RbS₃Sb (Pbcm) by ML-r2SCAN+rVV10 → spacing of the two lowest CBs 0.02 eV
BaCoH₆Rb (F-43m) by ML-DFT-r2SCAN → spacing of the two lowest CBs 1.48 eV
Ge₂K₂O₃ (R-3m) by ML-DFT-r2SCAN → spacing of the two lowest CBs 0.27 eV
Ce₂Cs₂PbSe₆ (C2/m) by ML-r2SCAN+rVV10 → spacing of the two lowest CBs 0.04 eV
SeSn (I4/m) by ML-r2SCAN+rVV10 → spacing of the two lowest CBs 0.67 eV
K2MgHfS4 (P2/m) by ML-DFT-r2SCAN → spacing of the two lowest CBs 1.44 eV
NaO₄STl (P6₃) by ML-DFT-r2SCAN → spacing of the two lowest CBs 0.27 eV
AgGaO₂ (Pmn2₁) by ML-DFT-r2SCAN → spacing of the two lowest CBs 3.56 eV